Compound & Space group & Case & Method & Remark & Result \\
\hline
orthorhombic Ba2OBr2 & Ibam & - & ML-r²SCAN+rVV10 & - & average electron effective mass 0.51 m_0 \\
monoclinic Ga2Se2IBr & Cm & - & ML-r²SCAN+rVV10 & - & hole effective mass mh* 0.92 m_0 \\
K0.5Na0.5TaO3/CaHfO3 on KNbO3(001) & - & - & an ML model of a dielectric-dependent hybrid with spin–orbit coupling & this method failed a lab check & band offset VBM(K0.5Na0.5TaO3) − VBM(CaHfO3) 0.25 eV \\
K0.5Ag0.5NbO3/Sr0.5Pb0.5TiO3 heterojunction, pseudomorphic on KTaO3(001) & - & - & an ML model of a dielectric-dependent hybrid with spin–orbit coupling & this method failed a lab check & band offset VBM(K0.5Ag0.5NbO3) − VBM(Sr0.5Pb0.5TiO3) -0.60 eV \\
monoclinic Nb2TaK3B6O18 & Pc & - & ML-DD-r²SCANH with spin-orbit coupling & - & predicted energy band gap 6.66 eV \\
rhombohedral GaCoAs & R-3m & - & ML-hybrid DFT (HSE06) & - & predicted energy band gap 0.00 eV \\
CuBSe2(110) [I-42d] covered by NbN(100) [Fm-3m] & - & - & ML-r²SCAN+rVV10 with HSE06 band edges & this method failed a lab check & Schottky barrier Φn 1.24 eV \\
In0.9375Al0.0625P/In0.0625Al0.9375As0.0625Sb0.9375 on GaAs0.375Sb0.625(001) & - & - & ML-HSE06 with spin–orbit coupling & this method failed a lab check & band offset CBM(In0.0625Al0.9375As0.0625Sb0.9375) − CBM(In0.9375Al0.0625P) 0.60 eV \\
monoclinic Rb2O2CS & P21 & - & ML-r²SCAN+rVV10 & - & E_f -1.57 eV atom⁻¹ \\
triclinic PbC2O4 & P-1 & - & ML-r²SCAN+rVV10 & - & E_f -1.29 eV atom⁻¹ \\
Ga2AsSb with a Zr0.9Hf0.1O2 overlayer & - & - & ML-r²SCAN with hybrid band edges & a learned potential made the glass; this method failed a lab check & conduction band offset (Zr0.9Hf0.1O2 relative to Ga2AsSb) 1.99 eV \\
Cu3TaS4(100) [P-43m]/ZnSnP2(110) [I-42d] junction, coincidence cell 3 & - & - & ML-r²SCAN+rVV10 & this method failed a lab check & interfacial work of separation 0.68 J/m² \\
Al-La-O-N glass (cation ratio Al:La = 96:4, N/(N+O) = 0.26) & - & - & ML-hybrid DFT (HSE06) & a learned potential made the glass & predicted E_gap (incl. tail states) 4.04 eV \\
trigonal Ba6N3I2Br & P-3m1 & - & ML-DFT (r2SCAN) & - & direction-averaged phonon thermal conductivity of the isotopically pure crystal at 300 K from the Boltzmann transport equation with r2SCAN 1.10 W/(m K) \\
monoclinic C12H32N2O9 & C2 & - & ML-DFT (r2SCAN) & - & bulk modulus B 17.7 GPa \\
ZrNi3/AlN(0001) stack & - & - & ML-DFT (r2SCAN) & - & interfacial energy σ 1.98 J/m² \\
AuInF8 & P-1 & - & ML-G0W0 with spin-orbit coupling & - & predicted energy band gap 5.43 eV \\
monoclinic LiVO8P2 & P21/c & - & ML-DFT (r2SCAN) & - & E_f -2.41 eV atom⁻¹ \\
monoclinic Zn8H8CoBr4O2S2 & P21/c & (010) slab, from the bulk band edges & ML-r²SCAN+rVV10 & - & VBM depth below vacuum 6.29 eV \\
Ga–Ge–Te–S glass (29 at.% Ga, 23 at.% Ge, 16 at.% Te and 32 at.% S) & - & - & an ML model of a learned potential & - & dens. 4.24 g cm⁻³ \\
film of PtO2(010) [Pnnm] on K2S3(010) [Cmc21] & - & - & ML-r²SCAN+rVV10 with HSE06 band edges & - & band offset VBM(PtO2) − VBM(K2S3) -0.08 eV \\
amorphous Sn37Si9Se54 & - & - & ML-r²SCAN with HSE06's shift & a learned potential made the glass; this method failed a lab check & predicted optical gap E_opt from Tauc extrapolation 1.10 eV \\
NbW3(PO4)6 & P1 & - & ML-DFT (r2SCAN) & - & predicted energy band gap 0.32 eV \\
ScCu on Si(110) & - & - & ML-DFT (r2SCAN) & - & interfacial energy σ -0.55 J/m² \\
SrSn0.5Ti0.5O3/LaScO3 heterojunction, pseudomorphic on Ca0.5Pb0.5HfO3(001) & - & - & an ML model of a dielectric-dependent hybrid with spin–orbit coupling & this method failed a lab check & band offset VBM(SrSn0.5Ti0.5O3) − VBM(LaScO3) -0.22 eV \\
niobium tungsten oxide glass (W/(Nb+W) = 0.15) & - & - & ML-r²SCAN+rVV10 & a learned potential made the glass & Young's modulus 52.8 GPa \\
hexagonal Au2CdLi2Sr4 & P-62m & - & ML-r²SCAN+rVV10 & - & E_f -0.43 eV atom⁻¹ \\
Mg8Zn5Cu2Au5 & P4/m & - & ML-DFT (r2SCAN) & - & elastic shear modulus 29.6 GPa \\
film of SrSb2O6(11-20) [P-31m] on GeS(100) [Pnma] & - & - & ML-r²SCAN+rVV10 with HSE06 band edges & - & band offset VBM(SrSb2O6) − VBM(GeS) -3.51 eV \\
monoclinic Nb2NiSr2O8 & C2/c & - & ML-r²SCAN+U & - & predicted energy band gap 3.61 eV \\
hexagonal AlMnY3S7 & P63 & - & ML-r²SCAN and HSE06 & - & εs 15.9 \\
In0.4375Al0.3125Ga0.25As/Al0.625Ga0.375As0.25Sb0.75 heterojunction, pseudomorphic on AlSb(001) & - & - & ML-HSE06 with spin–orbit coupling & this method failed a lab check & band offset CBM(Al0.625Ga0.375As0.25Sb0.75) − CBM(In0.4375Al0.3125Ga0.25As) 0.85 eV \\